compound & symmetry & case & theory & surface energy [J/m2] \\
\hline
SnMn2Ga3(AsO4)6 & P1 & (1-11) surface & ML-DFT (r2SCAN) & 0.7 \\